{"formula": "Sn4Ni3Ce4GeH4 (103) surface", "sg": "Pnma", "xc": "ML-RPBE", "RPBE-calculated adsorption energy E_ads for CO [eV]": -1.26}
{"formula": "GaCa3N3 (100) surface", "sg": "P2_1/c", "xc": "an ML model of the study of adsorption in HSE06+D4 (starting from r2SCAN's structures)", "adsorption energy ΔE_H calculated with HSE06+D4 [eV]": -0.83}